- BeAl2O4(100)/tetragonal BaTiO3(110) heterostructure, fit 2: ML-r²SCAN+rVV10 with HSE06 band edges VBO (film − the substrate) -0.04 eV
- InSb2Bi (No. 122): ML-r²SCAN+rVV10 compression modulus 38.4 GPa
- CaZn(CO3)2 (R-3), Li on Zn's site, in the growth that favours it most: ML-r²SCAN with HSE06 band edges (remark: further charges may be stable) defect formation energy E^f for a mid-gap Fermi level -0.57 eV
- Ge19Ga7Te50As24 glass: ML-r²SCAN+D3 (remark: a learned potential made the glass) estimated band gap excluding tail states 1.05 eV
- Lu2Ti2O7(110)/Zn2SnO4(100) [spinel (110)] heterostructure: ML-r²SCAN+rVV10 with HSE06 band edges VBO (film − the substrate) -0.62 eV
- 70.1SiO2–14.9Ta2O5–9.7B2O3–5.2La2O3 glass (mol%): ML-r²SCAN with HSE06's shift (remark: a learned potential made the glass; this method failed a lab check) estimated optical band gap Eg from the Tauc plot 5.37 eV
- KBaHgBi (F-43m), (100) surface: ML-r²SCAN+rVV10 ionization potential (IP) 3.05 eV
- 86.8HfO2–5.8Y2O3–7.4ZrO2 glass (mol%): ML-r²SCAN with HSE06's shift (remark: a learned potential made the glass; this method failed a lab check) estimated optical band gap Eg from the Tauc plot 5.42 eV